Machine-learning estimates for materials that may not exist (not simulated directly).

ML-r2SCAN with HSE06's shift predicts that amorphous Al53B47 oxynitride with 11% N (remark: a learned potential made the glass; this method failed a lab check) has an estimated Tauc optical gap of 6.0 eV.